OK so FeSeI has an ML-estimated refractive index of 2.72.